In0.25Al0.75As/GaAs0.875P0.125 on Ge(110) by ML-HSE06 + SOC (remark: this method failed a lab check) -> ΔE_c (second layer relative to the first layer) -0.04 eV
ScTa16Nb12Mo3 [P-6m2] by ML-r2SCAN+rVV10 -> formation enthalpy 0.00 eV atom⁻¹
tetragonal TiMg3Sc2 [P4/mmm] by ML-r2SCAN meta-GGA -> estimated VBM–CBM gap 0.00 eV
monoclinic InTi2 [C2/m] by ML-r2SCAN meta-GGA -> free-carrier plasma frequency 1.93 eV
interface of Hg0.375Mg0.625Se with AlAs0.5625Sb0.4375, (001) orientation, at the in-plane lattice constant of InP by ML-HSE06 + SOC (remark: this method failed a lab check) -> ΔE_v (first layer relative to the second layer) -1.01 eV
glassy TiO2-HfO2-Al2O3-ZrO2 (molar ratio 45.5:39.2:5.8:9.5) by ML-r2SCAN with HSE06's shift (remark: a learned potential made the glass; this method failed a lab check) -> estimated E_Tauc 4.24 eV
YV16InGa2O [I4/mmm], (110) surface by ML-r2SCAN meta-GGA -> work function 3.76 eV
Hf4Zr5Si2Pd2 [Pnma] by ML-r2SCAN, quasi-harmonic to first order -> mean linear thermal expansion coefficient at room temperature from r2SCAN 7.9 ppm/K
Y2Ge2N3 [C2/m], N migration by the vacancy mechanism, path: the easiest by ML-r2SCAN on a learned potential's paths -> diffusion energy barrier 1.33 eV
interface of Si with In0.25Al0.5Ga0.25As0.0625P0.9375, (001) orientation, at the in-plane lattice constant of GaAs by ML-HSE06 + SOC (remark: this method failed a lab check) -> ΔE_v (first layer relative to the second layer) 0.48 eV
orthorhombic SnCa2S4 [Fdd2] by ML-r2SCAN and r2SCAN+rVV10 -> high-frequency relative permittivity 4.96
film of ZrGe2(010) on HgI2(001) by ML-r2SCAN+rVV10 (remark: this method failed a lab check) -> W_sep 1.22 J m-2